# Output of a DFT surrogate for known or invented materials (not calculations)

| crystal | space group | method | electron effective mass [m0] |
|---|---|---|---|
| SnHfCl6 | R-3 | ML-r2SCAN+rVV10 | 2.10 |
| Mg2OS | Pmmn | ML-r2SCAN | 0.44 |
| Ag2AsPSe4 | P1 | ML-r2SCAN+rVV10 | 0.75 |
| RbNpRe3PbBr16 | P1 | ML-r2SCAN+rVV10 | 21.7 |